{"formula": "AuAsF₆", "sg": "Fm3̄m, cubic", "xc": "ML-r2SCAN shifted to the HSE06 gap", "n(589 nm)": 1.5}